Estimated by a model fitted to DFT

| compound | space group | system | method | result |
|---|---|---|---|---|
| Hf0.5Zr0.5O2 in hafnia's polar orthorhombic form, with Hf and Zr in alternate (001) planes | - | Ga occupying one O site as a nearest neighbour of H at an interstitial site | ML-predicted HSE06 | reaction energy gain for Ga_O(-1) + H_i(-1) → Ga_O–H_i(-2) 0.82 eV |
| 2H-MoS2 | - | P on Mo's site next to Re on Mo's site | ML-predicted HSE06 | equilibrium binding energy at mid-gap 0.38 eV |
| diamond cubic Si | Fd-3m | Ta_Si-Cr_i complex | ML-predicted HSE06 | binding energy for E_F pinned at mid-gap 0.19 eV |
| α-quartz SiO2 | P3221 | O vacancy next to an extra, interstitial Fe atom | estimated HSE06 | energy lowering upon pairing, v_O(+2) + Fe_i(+2) → v_O–Fe_i(+4) -2.51 eV |
| zinc-blende GaSb | F-43m | substitutional Ca on the Ga site immediately neighbouring a vacancy on the Ga sublattice | surrogate HSE06 | complex binding energy with E_F at the conduction band's bottom -0.41 eV |
| 4H-SiC | - | 1NN complex of one B atom in place of a host Si atom with a single Mo atom replacing Si | surrogate HSE06 | defect-pair binding energy for B_Si(-1) + Mo_Si(-1) → B_Si–Mo_Si(-2) -0.22 eV |
| germanium | - | first-neighbour pair formed by substitutional O on the Ge site and the Li interstitial | surrogate HSE06 | binding energy (positive if they attract) (between neutral defects) 1.18 eV |
| wurtzite GaN | - | complex of In replacing a Ga atom and the N vacancy | ML-estimated HSE06 | stabilization energy of the pair in In_Ga(0) + v_N(+3) → In_Ga–v_N(+3) 0.08 eV |
| β-Si3N4 | - | K atom at an interstitial site beside Mg at a Si site | estimated HSE06 | defect-pair binding energy for Mg_Si(-2) + K_i(+1) → Mg_Si–K_i(-1) 1.59 eV |
| c-In2O3 | - | extra Ni atom between lattice sites directly beside a single H interstitial | estimated HSE06 | binding energy (positive if they attract) (Fermi level at the host's own trapped hole's level) -0.62 eV |
| polar orthorhombic HfO2 | - | single In atom replacing Hf and interstitial O side by side | estimated HSE06 | binding energy (attraction positive) for In_Hf(-1) + O_i(-2) → In_Hf–O_i(-3) -0.04 eV |
| wurtzite AlN | P63mc | Be on Al's site next to interstitial vanadium (V, which isn't a vacancy) | ML-predicted DFT-HSE06 | E_bind (energy released on pairing) for neutral defects 4.65 eV |
| CuAu-I ordered InGaAs2 | - | nearest-neighbor pair of a Mo_Ga substitution and an Ag_In substitution, an ordered alloy | ML-estimated HSE06 | equilibrium binding energy at the valence band's top 0.23 eV |
| anatase TiO2 | I41/amd | 1NN complex of one As atom in place of a host O atom with the La-on-Ti substitution | surrogate HSE06 | complex binding energy with E_F at mid-gap 0.8 eV |
| alpha-Al2O3 | - | complex of substitutional Na on the Al sublattice and a vacancy on the O site | ML-predicted HSE06 | binding energy (positive if they attract) (between neutral defects) 7.97 eV |
| B1 MgO | - | complex of Ge at a Mg site and an O atom at an interstitial site | surrogate HSE06 | binding energy with the Fermi level at mid-gap 0.04 eV |
| bixbyite Sc2O3 | - | Cd replacing a Sc atom next to substitutional S on the O sublattice | ML-HSE06 | energy gain upon Cd_Sc(-1) + S_O(0) → Cd_Sc–S_O(-1) 0.55 eV |
| wurtzite ZnO | - | Ga at a site normally held by Zn in the first coordination shell of Sn at a site normally held by Zn | surrogate HSE06 | reaction energy gain for Ga_Zn(+1) + Sn_Zn(+1) + e⁻ → Ga_Zn–Sn_Zn(+1) -0.05 eV |
| β-Ga2O3 | - | C atom at an interstitial site beside a Li_Ga substitution | ML-HSE06 | binding energy (attraction positive) for Li_Ga(-1) + C_i(+2) → Li_Ga–C_i(+1) 2.65 eV |